formula  symmetry  functional  spectral reflectance R(λ) at 550 nm [%]
Gd$_{3}$Sc$_{8}$Ni  P4/nmm  ML-DFT-r2SCAN  49.5
Co$_{8}$MoSi$_{2}$  C2/m  ML-DFT-r2SCAN  59.8
laitakarite (Bi$_{4}$Se$_{2}$S)  -  ML-r2SCAN+rVV10  49.4
Ca$_{3}$Ni$_{2}$Al$_{9}$  Immm  ML-DFT-r2SCAN  55.9
Ni5Ga  P4/mmm  ML-DFT-r2SCAN  64.0
AlAg4AuN2  C2/m  ML-DFT-r2SCAN  45.1
Zr$_{3}$Nb$_{3}$Ni$_{13}$Sb$_{2}$P$_{3}$  P3m1  ML-DFT-r2SCAN  52.9
La$_{2}$CuSi$_{3}$  Cm  ML-DFT-r2SCAN  47.6
La$_{3}$Rh$_{3}$Sn  Cmcm  ML-DFT-r2SCAN  50.6
WTiHfFe  Pnma  ML-DFT-r2SCAN  54.3
Ga2Ni12Pd3Pt20O8  P312  ML-DFT-r2SCAN  55.1
SrGa4Cu2  C2/c  ML-DFT-r2SCAN  66.5